Surrogate-model predictions

Task: estimate the ML-predicted r²SCAN+rVV10 result for P21/c Co2Al9(001) on P4/mmm TiAl(110).
Answer: W_sep 3.81 J m-2